Machine-learning estimates, not calculations

crystal	functional	remark	result
Ti2AlN (10-10) deposited on SrMnO3 (110)	ML-estimated r2SCAN+rVV10	this method failed a lab check: work of separation	work of interfacial separation 2.38 J/m2
ZrGe (010) deposited on NbTe2 (10-1)	ML-estimated r2SCAN+rVV10	-	work of interfacial separation 1.18 J/m2
V (100) deposited on TiAlN2 (110) [rock salt (100)]	ML-estimated r2SCAN+rVV10	-	work of interfacial separation 4.58 J/m2
Tl (0001)/MoB2 (10−14)	ML-estimated r2SCAN+rVV10	this method has passed no lab check, and failed one on pairs that react	work of separation (WoS) 1.58 J/m2
P212121 ZnO2H2(001) on P-43m Cu3NbS4(100)	ML-estimated r2SCAN+rVV10	-	work of interfacial separation 0.63 J/m2
Ni2Ge (001) deposited on LiBr (100)	ML-estimated r2SCAN+rVV10	this method failed a lab check: work of separation	work of interfacial separation 0.85 J/m2
Mo (111) deposited on RbTmS2 (10-11)	ML-estimated r2SCAN+rVV10	this method failed a lab check: work of separation	work of interfacial separation 1.35 J/m2
CoSi2 (110) deposited on Dy2O3 (110)	ML-estimated r2SCAN+rVV10	this method failed a lab check: work of separation	work of interfacial separation 1.71 J/m2
Tl (0001) deposited on FeAs2 (101)	ML-estimated r2SCAN+rVV10	this method failed a lab check: work of separation	work of interfacial separation 1.24 J/m2
Ta (110)/ε-TaN-type TaN (11−20)	ML-estimated r2SCAN+rVV10	this method has passed no lab check, and failed one on pairs that react	work of separation (WoS) 4.21 J/m2
P63/mmc Os(10-11) on Pnnm OsP2(001)	ML-estimated r2SCAN+rVV10	this method failed a lab check: work of separation	work of interfacial separation 4.46 J/m2
TaN (10-10) [P-6m2] deposited on BaZnOS (010)	ML-estimated r2SCAN+rVV10	this method failed a lab check: work of separation	work of interfacial separation 0.41 J/m2
Sc (0001)/Li3PO4 (010)	ML-estimated r2SCAN+rVV10	this method failed a lab check: a work of adhesion's change between two substrates	work of separation (WoS) 0.9 J/m2
I4/mcm RbN3(112) on P63/mmc MoSe2(0001)	ML-estimated r2SCAN+rVV10	-	work of interfacial separation 0.23 J/m2
I41/a CaMoO4(001) on Fm-3m SrO(100)	ML-estimated r2SCAN+rVV10	-	work of interfacial separation 0.71 J/m2
Cmcm SrSn(001) on Fm-3m K2Se(111)	ML-estimated r2SCAN+rVV10	this method failed a lab check: work of separation	work of interfacial separation 0.42 J/m2
SrHg (100) deposited on HfMo2 (110)	ML-estimated r2SCAN+rVV10	-	work of interfacial separation 2.56 J/m2
I4/mmm TiH2(101) on R3m NiS(02-21)	ML-estimated r2SCAN+rVV10	-	work of interfacial separation 1.88 J/m2
La2O2S (01-11) deposited on Rb2O (110)	ML-estimated r2SCAN+rVV10	-	work of interfacial separation 0.7 J/m2
ZrRu (110) deposited on Sr2Nb2O7 (010)	ML-estimated r2SCAN+rVV10	this method failed a lab check: work of separation	work of interfacial separation 2.03 J/m2
Im-3m Fe(111) on P6/mmm YSi2(10-11)	ML-estimated r2SCAN+rVV10	-	work of interfacial separation 3.35 J/m2
Nb3S4 (10-10) deposited on Ti2Se (110)	ML-estimated r2SCAN+rVV10	-	work of interfacial separation 2.77 J/m2
P63/mmc Ti(10-11) on Pm-3m TiIr3(111)	ML-estimated r2SCAN+rVV10	-	work of interfacial separation 5.59 J/m2
Fd-3m Ti2C(100) on P4/nmm BaHfN2(001)	ML-estimated r2SCAN+rVV10	this method failed a lab check: work of separation	work of interfacial separation 1.55 J/m2
body-centered cubic W (100) deposited on CrSi2 (10-10)	ML-estimated r2SCAN+rVV10	this method failed a lab check: work of separation	work of interfacial separation 5.28 J/m2
TaC (100) deposited on CaTi2O4 (001)	ML-estimated r2SCAN+rVV10	-	work of interfacial separation 1.72 J/m2
LaS (100) deposited on TaC (100)	ML-estimated r2SCAN+rVV10	-	work of interfacial separation 1.28 J/m2
CoSi (100) deposited on AlB2 (10-11)	ML-estimated r2SCAN+rVV10	-	work of interfacial separation 2.63 J/m2
MgTa2O6 (101) deposited on BaAu2O4 (110)	ML-estimated r2SCAN+rVV10	-	work of interfacial separation 0.92 J/m2
CuS (0001) deposited on CaAg (001)	ML-estimated r2SCAN+rVV10	-	work of interfacial separation 2.17 J/m2
Cmcm SrSn(010) on P4/nmm TaMoN(001)	ML-estimated r2SCAN+rVV10	-	work of interfacial separation 0.96 J/m2
Ta5Si3 (110) deposited on A15 W (110)	ML-estimated r2SCAN+rVV10	-	work of interfacial separation 5.84 J/m2